Machine-learning estimates, not calculations

According to estimated r2SCAN+rVV10, P-3m1 Ta2C(01-11) with a Fd-3m LiGa(111) overlayer has a work of separation W_sep of 2 J m⁻².
At the estimated r2SCAN+rVV10 level, Fm-3m SrTe(100) with a P6/mmm HfB2(10-11) overlayer (remark: this method failed a lab check: work of separation) shows a work of separation W_sep of 0.95 J m⁻².
According to estimated r2SCAN+rVV10, F-43m ScPtSb(100) with an Im-3m Li(100) overlayer (remark: this method failed a lab check: work of separation) has a work of separation W_sep of 1.55 J m⁻².
According to estimated r2SCAN+rVV10, Fm-3m Au(110) on Pnnm InS(101) (remark: this method failed a lab check: work of separation) has a work of separation W_sep of 1.16 J m⁻².
According to estimated r2SCAN+rVV10, C2/c SrAl4O7(100) with a C2/c CaAl4O7(100) overlayer has a work of separation W_sep of 2.43 J m⁻².
According to estimated r2SCAN+rVV10, I41md TaP(101) with a R-3m PtCoO2(11-20) overlayer has a work of separation W_sep of 2.78 J m⁻².
According to estimated r2SCAN+rVV10, R-3m TlBiTe2(10-14) with a Pm-3m Ba3SnO(110) overlayer (remark: this method failed a lab check: work of separation) has a work of separation W_sep of 1.02 J m⁻².
According to estimated r2SCAN+rVV10, a film of Li(110) on Ni2Si(100) (Co2Si type) (remark: this method has passed no lab check, and failed one on pairs that react) has a work of separation W_sep of 2.41 J m⁻².
According to estimated r2SCAN+rVV10, R-3m NaInS2(10-11) with a Pm-3m TiIr3(100) overlayer (remark: this method failed a lab check: work of separation) has a work of separation W_sep of 2.55 J m⁻².
At the estimated r2SCAN+rVV10 level, Im-3m Nb(111) with a Fm-3m Al(100) overlayer shows a work of separation W_sep of 3.7 J m⁻².
At the estimated r2SCAN+rVV10 level, P63/mmc Ta4AlC3(0001) with an I4/mcm CuAl2(110) overlayer shows a work of separation W_sep of 3.85 J m⁻².
At the estimated r2SCAN+rVV10 level, Fm-3m Cu(110) on I41/a AgTcO4(112) (remark: this method failed a lab check: work of separation) shows a work of separation W_sep of 1.48 J m⁻².
At the estimated r2SCAN+rVV10 level, Fm-3m AgBr(110) on F-43m GaN(110) shows a work of separation W_sep of 0.97 J m⁻².
At the estimated r2SCAN+rVV10 level, C2/m BaBiO3(010) with a Pa-3 RuTe2(110) overlayer shows a work of separation W_sep of 1.26 J m⁻².
At the estimated r2SCAN+rVV10 level, I4/mmm Sr2TiO4(001) with a Fm-3m Ir(100) overlayer (remark: this method failed a lab check: work of separation) shows a work of separation W_sep of 1.32 J m⁻².
According to estimated r2SCAN+rVV10, Pnma SrSnO3(001) with a Pnma NdRhO3(001) overlayer has a work of separation W_sep of 3.09 J m⁻².
According to estimated r2SCAN+rVV10, Fm-3m Th(100) with a Cmcm FeAl6(100) overlayer has a work of separation W_sep of 2.66 J m⁻².
According to estimated r2SCAN+rVV10, P63/mmc Zn(10-10) with a R-3m Bi(01-12) overlayer has a work of separation W_sep of 0.83 J m⁻².
According to estimated r2SCAN+rVV10, I4/mmm Ba2ZrO4(110) with a Pm-3m ErMg(110) overlayer (remark: this method failed a lab check: work of separation) has a work of separation W_sep of 1.57 J m⁻².
At the estimated r2SCAN+rVV10 level, P63/mcm Sc5Ge3(10-11) on I4/mcm CuAl2(101) shows a work of separation W_sep of 2.59 J m⁻².
According to estimated r2SCAN+rVV10, a film of TiN(001) on Li3PO4(110) (lithiophosphate type) (remark: this method failed a lab check: a work of adhesion's change between two substrates) has a work of separation W_sep of 0.8 J m⁻².
According to estimated r2SCAN+rVV10, P63/mmc Ru(10-11) with a Pm-3n V3Sb(110) overlayer has a work of separation W_sep of 5.91 J m⁻².
According to estimated r2SCAN+rVV10, Fm-3m SrTe(100) with an I-42d SiO2(100) overlayer has a work of separation W_sep of 1.33 J m⁻².
According to estimated r2SCAN+rVV10, P42/mnm IrO2(100) on P4/mmm Sr2Nb5O9(001) has a work of separation W_sep of 2.44 J m⁻².